Estimates for ideal, clean interfaces

With ML-r2SCAN+rVV10, we obtain for tetragonal W5Si3(101) on hexagonal Hf(0001) a work of separation of 4.6 J m-2.

Calculations on Fm-3m Cu(110) on R-3 CaPtF6(01-12) with ML-r2SCAN+rVV10 (remark: this method failed a lab check: work of separation) yield a work of separation of 1.1 J m-2.